Task: estimate the ML-r2SCAN+rVV10 result for rhombohedral Bi2Se2O (10-11) [R-3m, #166].
Answer: valence band maximum below the vacuum level 5.24 eV

Task: estimate the ML-DFT-r2SCAN result for trigonal Sm2U2AlIn5O11 [P3m1, #156].
Answer: modulus of rigidity (G) 31.6 GPa

Task: estimate the ML-r2SCAN+rVV10 result for a Td-WTe2 contact to 1L-HfS2.
Answer: Wad (unrelaxed) 0.25 J/m²

Q: What does ML-r2SCAN+rVV10 with HSE06 band edges give for the hexagonal InGaO3(0001)/cubic GaP(110) heterointerface?
A: The VBM of InGaO3 relative to GaP is -2.84 eV.